Output of a DFT surrogate for real and hypothetical materials (not simulated directly).

Calculations on Cd on Mg's site in Ca2MgCd2S5 (space group R3m) (in the growth that favours it most) with ML-r2SCAN+rVV10 with HSE06 band edges (remark: further charges may be stable) yield a formation energy with Fermi level in mid gap of -0.12 eV.
With ML-HSE06 + spin-orbit coupling, we obtain for In0.5Ga0.5As0.0625Sb0.9375/In0.0625Al0.9375Sb on GaSb(110) (remark: this method failed a lab check) an electron barrier from the first layer into the second of 0.54 eV.
With ML-r2SCAN, we obtain for Pd6Ag5Al (space group Cmmm) an energy of formation of -0.26 eV per atom.
With an ML model of a dielectric-dependent hybrid + spin-orbit coupling, we obtain for SrxPb1−xHfO3 (x = 0.5)/BaxSr1−xZrO3 (x = 0.5), strained to SrTiO3 (001) (remark: this method failed a lab check) a hole barrier from the first layer into the second of 1.30 eV.